# ML estimates for possibly hypothetical materials

[ML-r²SCAN] Sr2Pd3SnAs4 [I4/m]: bulk resistivity at room temperature = 60 micro-ohm cm
[ML-r2SCAN+rVV10 with HSE06 band edges] AgMg(110) on LiGaO2(010) (β-NaFeO2 structure): φBn = 1.20 eV
[ML-HSE] orthorhombic CsSSiN [Pnma], v_{Si} defect (remark: further charges may be stable): acceptor level (0/-1) above Ev = 2.43 eV
[ML-r²SCAN] trigonal W3TiScC5 [P3m1]: shear modulus μ = 210 GPa
[ML-HSE] Cs2KAu3F12 [R-3]: predicted band gap = 4.73 eV
[ML-r²SCAN] monoclinic BiS2 [C2/m], (20-1) slab: VBM depth below vacuum = 5.26 eV
[ML-r²SCAN] PtCoO2–Ga2AsP(001) interface: interface energy = -1.71 J/m2
[ML-HSE06 + SOC] In0.75Ga0.25As0.9375P0.0625/In0.125Al0.125Ga0.75As0.5Sb0.5 heterojunction (substrate: In0.6875Ga0.3125As(001)) (remark: this method failed a lab check): barrier height for holes going from the first layer to the second layer = -0.33 eV
[ML-RPBE] hexagonal Na3AlN2 [P63/mmc], (10-10) slab: RPBE adsorption energy of N = 1.26 eV
[ML-r²SCAN] tetragonal CuBiPbO2S [P4/nmm]: electronic part of the relative permittivity at the r²SCAN level = 9.2
[ML-DD-RSH-CAM with spin-orbit coupling] rhombohedral ordered SnSe0.75S1.25 [R3m]: predicted band gap = 1.62 eV
[ML-r2SCAN+rVV10 with HSE06 band edges] R-3m Sr3V2O8(0001)/R-3m B6O(0001) heterojunction, fit 2: barrier height for holes going from the film to the substrate = -1.65 eV